Estimated by a model fitted to DFT

ML-r²SCAN+rVV10 run on TiRe(100) [Pm-3m]/VRh3(100) [Pm-3m] finished: interface separation energy = 5.7 J/m2
ML-r²SCAN+rVV10 run on I41/a BaMoO4(112) on Cmc21 Bi2GeO5(100) finished: interface separation energy = 1 J/m2
ML-r²SCAN+rVV10 run on NaN3(01-12) [R-3m]/SnS(100) [Pnma] finished: interface separation energy = 0.3 J/m2
ML-r²SCAN+rVV10 run on Ag(100) [Fm-3m]/BaAgP(10-10) [P6_3/mmc] (remark: this method failed a lab check: work of separation) finished: interface separation energy = 1 J/m2
ML-r²SCAN+rVV10 run on ErMg(100) [Pm-3m]/Ta(110) [Im-3m] finished: interface separation energy = 3 J/m2
ML-r²SCAN+rVV10 run on LuS(100) [Fm-3m]/SnSe(010) [Cmcm] (remark: this method failed a lab check: work of separation) finished: interface separation energy = 0.8 J/m2
ML-r²SCAN+rVV10 run on Pnnm PtGe2(101) on I4/mmm Ba2ZnN2(101) (remark: this method failed a lab check: work of separation) finished: interface separation energy = 1 J/m2
ML-r²SCAN+rVV10 run on Lu2Si2O7(110) [C2/m]/Gd3BiO3(20-1) [C2/m] finished: interface separation energy = 1.4 J/m2
ML-r²SCAN+rVV10 run on PbI2(0001) [P6_3mc]/Sr2NI(10-14) [R-3m] finished: interface separation energy = 0.3 J/m2
ML-r²SCAN+rVV10 run on PtSe2(0001) [P-3m1]/PbTiO3(100) [P4mm] (remark: this method failed a lab check: work of separation) finished: interface separation energy = 0.4 J/m2
ML-r²SCAN+rVV10 run on Pm-3m MgAg(111) on Im-3m Fe(110) finished: interface separation energy = 2.6 J/m2
ML-r²SCAN+rVV10 run on NiGe(001) [Pnma]/SrZn2As2(10-11) [P-3m1] (remark: this method failed a lab check: work of separation) finished: interface separation energy = 1.1 J/m2
ML-r²SCAN+rVV10 run on YSi2(10-10) [P6/mmm]/AlF3(11-20) [R-3c] (remark: this method failed a lab check: work of separation) finished: interface separation energy = 0.5 J/m2
ML-r²SCAN+rVV10 run on Cs(110) [Im-3m]/SrSn(010) [Cmcm] finished: interface separation energy = 0.3 J/m2
ML-r²SCAN+rVV10 run on YNi2(110) [Fd-3m]/Co(0001) [P6_3/mmc] finished: interface separation energy = 3.8 J/m2
ML-r²SCAN+rVV10 run on TiRu(100) [Pm-3m]/SrY2O4(001) [Pnma] (remark: this method failed a lab check: work of separation) finished: interface separation energy = 1.9 J/m2